| formula | space group | system | method | remark | result |
|---|---|---|---|---|---|
| Ca-Ti-Nb-Ag compound Ca5Ti8NbAg | No. 148 | (11-20) surface | ML-RPBE | - | adsorption energy of C by RPBE 1.14 eV |
| amorphous Sb21Ga12Se67 | - | - | ML-r2SCAN+rVV10 | a learned potential made the glass | density 4.95 g/cm³ |
| La-Co-Cu compound La2Co3Cu | No. 166 | - | ML-r2SCAN | - | plasma frequency 2.74 eV |
| Ta2P | Fddd | (100) surface | ML-r2SCAN | - | surface energy 2.38 J/m² |
| Y8CoAu2 | C2/m | - | ML-r2SCAN | - | estimated band gap 0.00 eV |
| Al2O3/crystalline Mo3WC4 interface | - | - | ML-r2SCAN | a learned potential made the glass | unrelaxed work of separation 0.88 J/m² |
| BiCa2SbO6 | No. 148 | Na-for-Ca substitution (NaCa) | ML-r2SCAN with HSE06 band edges | further charges may be stable | transition level above valence band (0/-1) 0.44 eV |
| single-layer ZrS3 supported on V(110) | - | - | ML-r2SCAN+rVV10 with HSE06 band edges | this method failed a lab check | electron barrier 0.01 eV |
| gallium germanide Ga5Ge3 | No. 193 | - | ML-r2SCAN | - | estimated band gap 0.00 eV |
| film of AlP(110) on BeO2H2(001) | - | - | ML-r2SCAN+rVV10 | this method failed a lab check | work of separation 0.95 J/m² |
| C4H5N3 | Cmc21 | - | ML-r2SCAN+rVV10 | - | mean lattice thermal conductivity with one isotope of each element at 300 K by the Boltzmann equation in r2SCAN 2.56 W/(m K) |
| sodium zirconium nitride Na28Zr17N32 | No. 8 | - | ML-r2SCAN | - | bulk modulus 93 GPa |